compound	symmetry	method	interband ε2 (0.75 eV)
Y2Nb5Ga3	Ibam	ML-DFT (r2SCAN)	49.8
ZrNb2Ge6	Imm2	ML-DFT (r2SCAN)	33.9
Ca2RhPt2	Immm	ML-DFT (r2SCAN)	28.5
Sc2RhMn	Pmma	ML-DFT (r2SCAN)	45.7
Sr6Zr7Fe6Sn6N13	R-3m	ML-DFT (r2SCAN)	16.3
Zr2IrPt3Ga4	P-4m2	ML-DFT (r2SCAN)	33.7
ZrTiCu4ZnGa	P4/mbm	ML-DFT (r2SCAN)	30.6
Na8PtAl2	C2/m	ML-DFT (r2SCAN)	39.4
TiTa2Ru	Ama2	ML-DFT (r2SCAN)	56
BiScSbGa6	P-31c	ML-DFT (r2SCAN)	75
SiAl2Pt2	Cmc21	ML-DFT (r2SCAN)	30.8
Ba2MgY3Sn4	P-4m2	ML-DFT (r2SCAN)	16.4
Mn6Al3BIr4	C2	ML-DFT (r2SCAN)	36.6
ZrMn6Al2MoAs8	Cm	ML-r²SCAN+rVV10	27.2
Ca3Zn2Pb4	C2/m	ML-DFT (r2SCAN)	21.6
Ba2SrRuO6	Fm-3m	ML-DFT (r2SCAN)	0.294